Estimates for ideal, clean interfaces

cubic CoCr2O4(100)/rock-salt MgO(100) junction by estimated r2SCAN+rVV10 -> work of separation W_sep 1.32 J/m2
cubic V3Si(110)/fcc Pt(110) junction by estimated r2SCAN+rVV10 -> work of separation W_sep 6.98 J/m2